ML estimates for known or invented materials (not first-principles results):

Calculations on trigonal Sc2Au4Zn9 (space group P-3m1) with ML-DFT (r2SCAN) yield an intensity reflection coefficient at 650 nm of 63.9 %.

With ML-DFT (r2SCAN), we obtain for tetragonal Li8Ta6O19 (space group I4/m) a ratio of bulk modulus to shear modulus of 1.81.

With ML-r²SCAN+rVV10, we obtain for monoclinic NpTiSnF10 (space group P21/c) a density-of-states mass md* for holes of 9.6 m₀.

Calculations on tetragonal Y2Co2Mg4P (space group I4/mmm) with ML-DFT (r2SCAN) yield a second-order elastic constant C12 of 40 GPa.

With ML-r²SCAN+rVV10, we obtain for amorphous Si26.6La14.3O27.8N31.3 (remark: a learned potential made the glass) a mean bond distance of 2.124 angstrom.

With ML-DFT (r2SCAN), we obtain for CeAgAsS (space group I4/mmm) a hyperbolic window width of 0.000 eV.

With ML-r²SCAN+rVV10, we obtain for Ba(110) on top of TeO2(100) (remark: this method failed a lab check) a W_adh (upper limit 2 × metal surface energy) of 0.81 J/m².

Calculations on monoclinic BAl7N8 (space group Cm) (at 300 K) with ML-DFT (r2SCAN) yield a phonon thermal conductivity (κph) of 62 W m-1 K-1.

Calculations on cubic RbNaCa2C3O9 (space group I213) with ML-DFT (r2SCAN) yield a maximum longitudinal phonon frequency at the Gamma point of 1548 cm^-1.

Calculations on cubic MgTi4ZnCoCu (space group Fm-3m) with ML-DFT (r2SCAN) yield a second-order elastic constant C12 of 91 GPa.

Calculations on the (100) monoclinic SrAs2O6 surface (space group P21/c) (from the bulk band edges) with ML-hybrid DFT (HSE06) yield an E_vac − E_CBM of 3.25 eV.

With ML-DFT (r2SCAN), we obtain for tetragonal PdAg3Au4 (space group I4/mmm) an absorptive part of the interband relative permittivity at 0.75 eV of 22.8.

Calculations on AgHg2GaSe2S2 (space group Pm) with ML-r²SCAN+rVV10 yield an intensity reflection coefficient at 633 nm of 26.4 %.

Calculations on Y2In3Ge3 (space group Pmmm) with ML-DFT (r2SCAN) yield an absorptive part of the interband relative permittivity at 1.5 eV of 29.0.

With ML-r²SCAN+rVV10, we obtain for Pb(001) on top of BaO-ended BaZrO3(001) (remark: this method failed a lab check) a contact angle (CA) of 91 deg.

Calculations on triclinic C10H16MgO10 (space group P-1) with ML-r²SCAN+U+rVV10 and HSE06 yield an ionic contribution to the dielectric constant of 1.58.

With ML-DFT (r2SCAN), we obtain for Sr3Dy2Al6B6Pd3 (space group Cmmm) an intensity reflection coefficient at 633 nm of 50.1 %.

Calculations on Cs2InH3P4O14 (space group P21/c) with ML-r²SCAN with spin–orbit coupling yield a valence-band spin-splitting energy of 0.00 meV.

With ML-hybrid DFT (HSE06), we obtain for monoclinic MnSb2N4H8S4 (space group C2/c) a predicted direct band gap of 2.34 eV.

Calculations on hexagonal HfIrGa (space group P-62m) with ML-DFT (r2SCAN) yield a ratio of absorption cross-section to particle volume for a small sphere suspended in water at wavelengths of 400 to 700 nm of 8.11 μm²/μm³.

Calculations on orthorhombic ScTiCo2Al4 (space group Amm2) with ML-DFT (r2SCAN) yield a maximum plasma energy ħω_p of 3.83 eV.

Calculations on monoclinic cobalt mononitride (CoN) (space group C2/m) with ML-DFT (r2SCAN) yield a bulk modulus B of 147 GPa.

Calculations on Ba2AgIn3Al4 (space group P-4m2) with ML-DFT (r2SCAN) yield an average interband contribution to Im(ε) in the 800–2500 nm range of 27.2.

Calculations on tetragonal La2Ni3SnGe4 (space group P-4m2) with ML-DFT (r2SCAN) yield an absorptive part of the interband relative permittivity at 1.25 eV of 22.9.